Machine-learning estimates, not calculations

wurtzite GaN, $\mathrm{O_{i}}$–$\mathrm{V_{N}}$ by ML-predicted HSE06 hybrid DFT => binding energy of the complex for $\mathrm{V_{N}}^{1+}$ + $\mathrm{O_{i}}^{0}$ ⇌ ($\mathrm{V_{N}}$-$\mathrm{O_{i}}$)$^{1+}$ (energy cost of separating the pair) 1.78 eV
monoclinic HfO$_{2}$ (P2$_{1}$/c), $\mathrm{Si_{Hf}}$–$\mathrm{Se_{O}}$ by ML-estimated HSE06 hybrid DFT => binding energy of the complex for $\mathrm{Se_{O}}^{4+}$ + $\mathrm{Si_{Hf}}^{0}$ ⇌ ($\mathrm{Se_{O}}$-$\mathrm{Si_{Hf}}$)$^{4+}$ (energy cost of separating the pair) 3.07 eV